Estimates, from a fitted model

For each compound: ML-estimated band gap [eV]; ML-estimated highest Γ-point phonon frequency [cm⁻¹]; ML-estimated shear modulus [GPa]; ML-estimated formation enthalpy [eV/atom]
Lu₀.₉Ho₀.₁VO₄ | 3.74, 902, 55, -3.15
PbCuSbSe3 | 0.91, 215, 16.7, -0.33
Cs2CaAg10TeSe6 | 0.91, 223, 13.5, -0.55
K0.75Ag0.25InTe2 | 1.33, 194, 11.4, -0.67
Sr₂TeO | 3.19, 378, 22.8, -2.50
P4₂nm Bi₀.₃CrGaO₆Te₀.₇ | 2.40, 814, 84, -1.81
MnGeF₃ | 5.00, 540, 24.2, -2.39
K₀.₂₅Rb₀.₇₅Br | 6.83, 109, 6.8, -2.03
Imma Cd₃S₂I₂ | 2.55, 299, 12.7, -0.71
K₂Mn₃PtBr₄Cl₆ | 2.70, 312, 7.9, -1.43
Ge₃As₂ | 0.78, 248, 35.9, -0.05
Rb2Zn3Se4 | 3.04, 246, 15.3, -1.09
ScSb(SeO₃)₃ | 4.47, 899, 25.7, -1.59
Rb2AgIBr2 | 3.35, 149, 6.8, -1.43
Er₁.₈OS₂Tm₀.₂ | 2.99, 494, 46.6, -2.92
Cs₂Ge₃HgSe₈ | 2.17, 318, 10.0, -0.64
Al0.6Ga0.4H3 | 4.34, 2153, 20.0, 0.08
Li2SiS3 | 4.18, 583, 18.2, -1.25
Li₀.₉₈Cu₀.₀₂MgSb | 1.18, 298, 27.6, -0.62
Ca₀.₆₂Tb₁.₃₈CoO₄ | 1.79, 680, 73, -2.93
Hg₁.₉₄Cd₀.₀₆Te₂S₇ | 1.96, 388, 12.6, -0.10
SrFeGe₂O₆ | 2.59, 854, 46.0, -2.21
Si0.99Ge0.01O2 | 8.63, 1172, 44.4, -3.14
Mg₀.₁₅Cu₀.₈₅Cl₂ | 2.17, 391, 9.4, -0.97
Ag3GdI6 | 2.59, 165, 7.1, -0.84
Rb₅P(O₂I)₂ | 4.59, 963, 9.7, -2.08
NdSeBrO3 | 4.36, 750, 22.5, -2.21
Sr₀.₂Pb₀.₈Se | 0.69, 99.9, 26.0, -0.83
PrSnPO | 0.88, 462, 31.7, -1.84
Cu0.5Zn0.5CO3 | 3.20, 1497, 46.9, -1.48
Ga0.53Cr1.47O3 | 3.24, 710, 109, -2.36
Ga₁.₉₅Sn₀.₀₅O₃ | 4.95, 776, 79, -2.25